Estimates, from a fitted model

ML-estimated a lattice parameter [Å]
Na2ZrSi3O9 (space group P-3c1) 8.40
tetragonal praseodymium arsenide (PrAs2) (space group P4/nmm) 6.36
tetragonal FeSeI (space group P4/nmm) 4.599
cubic gallium iron oxide (Ga0.39Fe2.61O4) (space group Fd-3m) 8.40
tetragonal yttrium hafnium silicide (YHfSi) (space group P4/nmm) 4.066
hexagonal Hf-Ga-Co compound Hf2GaCo3 (space group P63/mmc) 5.267
hexagonal sodium mercury antimonide (NaHgSb) (space group P63/mmc) 4.700
In1.014Pd0.812Au0.031Ga0.141 (space group Pm-3m) 5.209
CsZn2BCl2O3 (space group R32) 5.030
Sc0.98La0.02AsS4 (space group I41/amd) 8.31
MgNiH4 (space group I41md) 5.159
tetragonal Pt-Au compound Pt11Au9 (space group I4/m) 6.80
TaCd (space group I4/mmm) 3.087
hexagonal lanthanum platinum arsenide (La2Pt12As7) (space group P-6) 9.54
tetragonal GdB2Pd2 (space group I4/mmm) 4.497
trigonal LaP2Ir2 (space group P3221) 6.37